Machine-learning estimates, not calculations

Task: estimate the surrogate HSE06 result for the 1NN complex of the O vacancy with substitutional Ge on the Si site in Si2N2O in Cmc21 (remark: shallow levels aren't counted).
Answer: E_C − ε(+2/0) 5.74 eV

Q: What does ML-estimated HSE06 give for Mn on Si's site next to Ti on Hf's site in hafnon, HfSiO4?
A: The binding energy with pair and constituents neutral is 0.42 eV.

Task: estimate the ML-HSE06 result for the Fe_Zn-N_O pair in zincite (ZnO).
Answer: charge-conserving binding energy for Fe_Zn(+1) + N_O(0) → Fe_Zn–N_O(+1) 0.8 eV

Q: What does ML-predicted HSE06 give for an yttrium atom occupying an aluminum site beside iron replacing an aluminum atom in wurtzite AlN in P63mc?
A: The fixed-charge binding energy for Fe_Al(+1) + Y_Al(0) → Fe_Al–Y_Al(+1) is 0.23 eV.

Q: What does ML-predicted HSE06 give for substitutional B on the Zr site and the H interstitial side by side in monoclinic ZrO2?
A: The binding energy of the complex formed via B_Zr(-1) + H_i(-1) → B_Zr–H_i(-2) is 1.07 eV.

Task: estimate the ML-estimated HSE06 result for a Si_O substitution paired with strontium at an aluminum site in α-Al2O3.
Answer: neutral binding energy 3.62 eV

Q: What does ML-HSE06 give for Mn on Ga's site next to Si on Ga's site in β-Ga2O3?
A: The energy lowering upon pairing, Mn_Ga(+1) + Si_Ga(+1) → Mn_Ga–Si_Ga(+2) is -0.28 eV.

Task: estimate the ML-HSE06 result for a Si interstitial beside an extra, interstitial Ni atom in Si-I.
Answer: binding energy (positive if they attract) (Ni_i(0) + Si_i(-1) → Ni_i–Si_i(-1)) 0.84 eV

Task: estimate the ML-predicted HSE06 result for a complex of Au at a Ge site and C in place of one Si atom in zinc-blende SiGe in F-43m (an ordered alloy).
Answer: complex binding energy for total charge -2 0.31 eV

Task: estimate the ML-predicted HSE06 result for a nearest-neighbor pair of a Cu_i interstitial and a vacant silicon site in α-quartz SiO2.
Answer: stabilization energy of the pair in v_Si(-4) + Cu_i(+1) → v_Si–Cu_i(-3) 5.4 eV

Q: What does estimated HSE06 give for a complex of the Li-on-Zr substitution and the Na_Zr substitutional defect at nearest-neighbour separation in Hf0.5Zr0.5O2 in hafnia's polar orthorhombic form, with Hf and Zr in alternate (001) planes?
A: The binding energy (positive if they attract) (Li_Zr(0) + Na_Zr(0) → Li_Zr–Na_Zr(0)) is 1.5 eV.

Task: estimate the ML-estimated HSE06 result for the Si_O-Y_Sn complex in romarchite (SnO).
Answer: binding energy, neutral complex from neutral partners 0.16 eV

Q: What does ML-predicted HSE06 give for the first-neighbour pair formed by an interstitial Cr atom and one Mg atom in place of a host Hf atom in monoclinic HfO2 in P21/c?
A: The stabilization energy of the pair in Mg_Hf(-2) + Cr_i(+3) → Mg_Hf–Cr_i(+1) is 2.57 eV.

Q: What does surrogate HSE06 give for Nb replacing a Ga atom beside Hf on the Ga site in alpha-GaN?
A: The equilibrium binding energy at the conduction band's bottom is 0.34 eV.

Task: estimate the ML-predicted HSE06 result for the In_Be-Na_Be pair in wurtzite BeO.
Answer: association energy for In_Be(-1) + Na_Be(-1) → In_Be–Na_Be(-2) -0.17 eV

Task: estimate the ML-estimated r2SCAN result for Fe migration by the interstitial mechanism in SiC in P63mc (4H, charge +1).
Answer: diffusion barrier 2.27 eV

Task: estimate the surrogate HSE06 result for the nearest-neighbour pair of Hf substituting for In and W occupying one In site in bixbyite In2O3.
Answer: energy gain upon Hf_In(+1) + W_In(+3) + e⁻ → Hf_In–W_In(+3) -0.53 eV

Task: estimate the ML-predicted HSE06 result for substitutional Ti on the Ge site and substitutional As on the O site side by side in quartz-type GeO2.
Answer: binding energy evaluated at mid-gap 0.18 eV

Task: estimate the estimated HSE06 result for the Cd_Y-Fe_Y complex in cubic Y2O3 in Ia-3.
Answer: binding energy (positive if they attract) (Cd_Y(0) + Fe_Y(0) → Cd_Y–Fe_Y(0)) 0.67 eV

Q: What does ML-estimated HSE06 give for a complex of the Na interstitial and S substituting for N at nearest-neighbour separation in BN in F-43m (remark: shallow levels aren't counted)?
A: The transition level above valence band (+1/0) is 5.33 eV.

Q: What does estimated HSE06 give for a nearest-neighbor pair of a copper vacancy and nitrogen substituting for oxygen in cuprite Cu2O (remark: shallow levels aren't counted)?
A: The transition level above valence band (-1/-2) is 1.85 eV.

Task: estimate the ML-HSE06 result for a nearest-neighbor pair of substitutional zinc on the titanium sublattice and substitutional zinc on the titanium sublattice in tetragonal SrTiO3 in I4/mcm.
Answer: fixed-charge binding energy (q = +1) 0.74 eV

Q: What does ML-estimated HSE06 give for a Cl atom occupying a P site paired with a Ge_Ga substitution in zinc-blende GaP?
A: The stabilization energy of the pair in Cl_P(+2) + Ge_Ga(+1) → Cl_P–Ge_Ga(+3) is -1.04 eV.

Q: What does ML-HSE06 give for the As-on-C substitution and an interstitial Ni atom on neighbouring sites in diamond?
A: The complex binding energy, As_C(+1) + Ni_i(-1) → As_C–Ni_i(0) is 2.19 eV.

Q: What does ML-HSE06 give for the La interstitial in charge state +1 in WS2 (bulk 2H)?
A: The diffusion barrier is 1.45 eV.

Task: estimate the estimated HSE06 result for substitutional B on the Si site directly beside the Si vacancy in ZrSiO4 in I41/amd (remark: shallow levels aren't counted).
Answer: (+1/0) level measured from the valence band maximum 0.71 eV

Task: estimate the ML-estimated HSE06 result for a barium atom occupying a tungsten site next to a fluorine atom at an interstitial site in bulk 2H-WSe2.
Answer: binding energy of the complex formed via Ba_W(+1) + F_i(-1) + h⁺ → Ba_W–F_i(+1) 1.15 eV

Task: estimate the ML-r2SCAN result for diffusing Lu interstitials, q = +3 in TiO2 (rutile).
Answer: migration barrier 1.58 eV

Task: estimate the ML-predicted r2SCAN result for interstitial Ge atoms in the 0 charge state in LaAlO3 in R-3c (rhombohedral).
Answer: activation energy for migration 1.01 eV

Task: estimate the ML-estimated r2SCAN result for Si atom at an interstitial site, q = +2 in GaSb in F-43m (zinc-blende).
Answer: activation energy for migration 1.08 eV

Task: estimate the ML-predicted HSE06 result for a complex of a lattice vacancy and vanadium at a substitutional site in Ge.
Answer: binding energy (isolated defects minus complex) for neutral defects 1.87 eV

Q: What does ML-predicted HSE06 give for La-site Li with an adjacent La vacancy, q = -5 in La2O3 in P-3m1 (hexagonal)?
A: The migration barrier is 1.05 eV.